Estimates for ideal, clean interfaces

Task: estimate the ML-r²SCAN+rVV10 result for SrSn2As2(0001) deposited on TbMg(100).
Answer: ideal work of separation (W_sep) 1.9 J/m²

Q: What does ML-r²SCAN+rVV10 give for PdGe(011) deposited on AlInAs2(100) [zincblende (110)] (remark: this method failed a lab check: work of separation)?
A: The ideal work of separation (W_sep) is 1.4 J/m².

Q: What does ML-r²SCAN+rVV10 give for Zr2InN(10-10) deposited on Ti2Se(100)?
A: The ideal work of separation (W_sep) is 2.6 J/m².

Q: What does ML-r²SCAN+rVV10 give for hexagonal BN(0001) deposited on RbLuO2(0001)?
A: The ideal work of separation (W_sep) is 0.2 J/m².

Task: estimate the ML-r²SCAN+rVV10 result for YH2(111) deposited on cubic GaN(111)A (remark: this method failed a lab check: work of separation).
Answer: ideal work of separation (W_sep) 2.8 J/m²

Task: estimate the ML-r²SCAN+rVV10 result for Ti6O(10-10) deposited on Mo2C(010).
Answer: ideal work of separation (W_sep) 6.3 J/m²

Task: estimate the ML-r²SCAN+rVV10 result for cubic CsPbBr3(100) deposited on PbS(100).
Answer: ideal work of separation (W_sep) 0.5 J/m²

Task: estimate the ML-r²SCAN+rVV10 result for LaZn5(10-10) deposited on NiS(11-20).
Answer: ideal work of separation (W_sep) 2.6 J/m²